# A fitted model's guesses (not simulated directly)

When BaTiF6 (R-3) is calculated with ML-r2SCAN shifted to the HSE06 gap, the ordinary refractive index at 589 nm is 1.6.